crystal & space group & theory & static dielectric constant \\
\hline
Ra6Ta3NbCo2O18 & P3m1, #156 & ML-r²SCAN+U and HSE06 & 32.4 \\
calcium indium oxide Ca3In2O6 & I4/mmm, #139 & ML-DFT-HSE06 & 28.4 \\
Ba2Si3O8 & P21/c & ML-r²SCAN0 & 8.0 \\
LiAl2O4H & P-3m1, #164 & ML-DFT-r2SCAN & 10.7 \\
Bi2SbSe5 & C2/m, #12 & ML-r²SCAN and r²SCAN+rVV10 & 62.0 \\
rubidium sodium copper phosphide RbNa2Cu3P2 & R-3m, #166 & ML-HSEsol & 12.7 \\
Sc2TeSe2 & Immm & ML-r²SCAN and r²SCAN+rVV10 & 21.6 \\
GaCO4·H2O & C2/c, #15 & ML-r²SCAN+U and HSE06 & 6.36 \\
Ge2VO6 & Cmmm, #65 & ML-r²SCAN+U and HSE06 & 29.0 \\
KCuS2 & P4/mbm & ML-DFT-r2SCAN & 8.3 \\
tetragonal TlReO4 & - & ML-DFT-r2SCAN & 11.7 \\
Pb2OBrF & Cmme, #67 & ML-r²SCANh & 24.2 \\